| crystal | symmetry | method | mean longitudinal polar phonon [meV] |
|---|---|---|---|
| CsSc₃Tl₂Se₂O₁₂ | P3̄1c | ML-r²SCAN+rVV10 and r²SCAN | 43.7 |
| Bi3SCl7 | R-3 | ML-r²SCAN+rVV10 and r²SCAN | 24.2 |
| NdTiNbO₆ | P1 | ML-DFT-r2SCAN | 74.1 |
| K₂Ca₃Si₃O₁₀ | P1̄ | ML-DFT-r2SCAN | 56.3 |
| GdSc15O24 | Pm | ML-DFT-r2SCAN | 79.3 |
| Ag3SF | R3 | ML-DFT-r2SCAN | 22.9 |
| Rb₄Nb₄Ge₁₂S₉O₂₇ | P6̄c2 | ML-DFT-r2SCAN | 47.1 |
| Na₅Tb₄Sn₄O₁₆F | I4̄ | ML-DFT-r2SCAN | 52.7 |
| Be₄AsP₃S₁₂ | Pccm | ML-r²SCAN+rVV10 and r²SCAN | 48.2 |
| LaSmY₂O₆ | Imm2 | ML-DFT-r2SCAN | 64.1 |
| Cd4Te3S | P-43m | ML-r²SCAN+rVV10 and r²SCAN | 24.1 |
| Sb₈Te₃S₉ | P1̄ | ML-r²SCAN+rVV10 and r²SCAN | 21.3 |
| Rb2LaNb2O7I | P4/mmm | ML-DFT-r2SCAN | 52.4 |
| LiInTe₂ | Pna2₁ | ML-DFT-r2SCAN | 24.0 |
| SrZn₂O₃ | Pmn2₁ | ML-DFT-r2SCAN | 56.4 |
| CeYSe3 | Cmcm | ML-DFT-r2SCAN | 24.0 |
| Tb₅As₂P₃O₁₅ | P2₁/c | ML-DFT-r2SCAN | 52.9 |
| C₁₈H₁₂CoN₂S₂ | P2₁/c | ML-r²SCAN+rVV10 and r²SCAN | 39.8 |
| layered perovskite Li₂La₂Ti₃O₁₀ | - | ML-DFT-r2SCAN | 72.0 |
| RbCaVO₄ | P2₁/m | ML-DFT-r2SCAN | 38.4 |
| Ca₃Hf₂O₇ | P1̄ | ML-DFT-r2SCAN | 69.1 |
| Mo₂CrSi₆ | C222 | ML-DFT-r2SCAN | 49.3 |
| PbRuF7 | P-1 | ML-r²SCAN+rVV10 and r²SCAN | 31.2 |
| La₂SiCl₂ | P3̄m1 | ML-r²SCAN+rVV10 and r²SCAN | 29.7 |
| Sr3Sb2O6 | P-1 | ML-DFT-r2SCAN | 43.8 |
| Mg2Bi4C2O13 | C2/m | ML-DFT-r2SCAN | 46.3 |
| K₁₆ZnCd₇O₁₆ | C2/c | ML-DFT-r2SCAN | 37.4 |
| TiS₂ | P4₂/nmc | ML-r²SCAN+rVV10 and r²SCAN | 40.8 |
| HfSn3O8 | P2/c | ML-DFT-r2SCAN | 73.5 |
| La₂GeCl₂ | P3̄m1 | ML-r²SCAN+rVV10 and r²SCAN | 25.9 |
| K₄Be₃O₅ | C2/c | ML-DFT-r2SCAN | 43.0 |
| Ho3Ga2TeI3O9 | P1 | ML-DFT-r2SCAN | 42.9 |